Learned estimates of DFT results for real and hypothetical materials

ML-r2SCAN+rVV10 run on HgTl4Bi4S (mercury thallium bismuth sulfide) in R3m, rhombohedral, neutral S-site vacancy, S-rich finished: formation energy E_f = 1.61 eV
ML-DFT-HSE06 run on carborundum in P63mc, hexagonal, Si-site Ca (remark: further charges may be stable) finished: (0/−1) acceptor level above the valence band = 0.91 eV
ML-r2SCAN+rVV10 run on PaI2 (protactinium iodide) in R-3m, rhombohedral finished: ΔHf = -0.95 eV per atom
ML-DFT-HSE06 run on La2HfTcO7 (lanthanum hafnium technetium oxide) in C2221, orthorhombic, (101) surface plane, from the bulk band edges finished: ionization energy = 5.89 eV